Surrogate-model predictions (not calculations):

With ML-r2SCAN with spin–orbit coupling, we obtain for orthorhombic OsIrSbTeS2 (Pca2_1) a conduction spin splitting coefficient α of 0.2366 eV Å.

With ML-r2SCAN with spin–orbit coupling, we obtain for monoclinic Tl4Te2SeS4 (C2/m) a conduction spin splitting coefficient α of 0.0000 eV Å.

Calculations on trigonal Cd4Ba5B2N8 (P-3m1) with ML-r2SCAN with spin–orbit coupling yield a conduction spin splitting coefficient α of 0.0000 eV Å.

Calculations on Ca25TiPo3Te3S21 (P-1) with ML-r2SCAN with spin–orbit coupling yield a conduction spin splitting coefficient α of 0.0000 eV Å.

Calculations on cubic Bi5Al5SeO14 (Ia-3d) with ML-r2SCAN with spin–orbit coupling yield a conduction spin splitting coefficient α of 0.0000 eV Å.

With ML-r2SCAN with spin–orbit coupling, we obtain for Na8OF3Cl3 (R-3m) a conduction spin splitting coefficient α of 0.0000 eV Å.

Calculations on KCaO2 (Pmmm) with ML-r2SCAN with spin–orbit coupling yield a conduction spin splitting coefficient α of 0.0000 eV Å.

With ML-r2SCAN with spin–orbit coupling, we obtain for LiGeSeS (P-1) a conduction spin splitting coefficient α of 0.0000 eV Å.

Calculations on orthorhombic Ga4Sb3As (Pmn2_1) with ML-r2SCAN with spin–orbit coupling yield a conduction spin splitting coefficient α of 0.2529 eV Å.

Calculations on Mg2VAs3 (Cmc21) with ML-r2SCAN with spin–orbit coupling yield a conduction spin splitting coefficient α of 0.0908 eV Å.

With ML-r2SCAN with spin–orbit coupling, we obtain for rhombohedral BiBSe3 (R-3c) a conduction spin splitting coefficient α of 0.0000 eV Å.

With ML-r2SCAN with spin–orbit coupling, we obtain for monoclinic GaSbO3 (C2/c) a conduction spin splitting coefficient α of 0.0000 eV Å.

With ML-r2SCAN with spin–orbit coupling, we obtain for rhombohedral Cs2PbMn2O6 (R-3m) a conduction spin splitting coefficient α of 0.0000 eV Å.

Calculations on orthorhombic YLi3Rb2Se4 (Ibam) with ML-r2SCAN with spin–orbit coupling yield a conduction spin splitting coefficient α of 0.0000 eV Å.

With ML-r2SCAN with spin–orbit coupling, we obtain for triclinic NaKRbP (P-1) a conduction spin splitting coefficient α of 0.0000 eV Å.

Calculations on orthorhombic ZnSr2As2 (Ibam) with ML-r2SCAN with spin–orbit coupling yield a conduction spin splitting coefficient α of 0.0000 eV Å.